Output of a DFT surrogate for possibly hypothetical materials (not calculations):

When Rh as a dilute alloying solute in Al (P63/mmc, #194) is calculated with ML-r2SCAN, the heat of solution from its element is -2.20 eV.
We ran ML-r2SCAN on Ti as a dilute alloying solute in Sn (P63/mmc, #194) and found that its heat of solution from its element is 1.20 eV.